Machine-learning estimates, not calculations

| Formula | Method | Remark | Work of separation [J/m²] |
|---|---|---|---|
| Ir(111) on S-ended Ti2SC(0001) (211 MAX structure) | ML-estimated r2SCAN+rVV10 | this method has passed no lab check, and failed one on pairs that react | 1.88 |
| Y3Ge4(001) on top of ScRh3(100) | ML-estimated r2SCAN+rVV10 | - | 3.85 |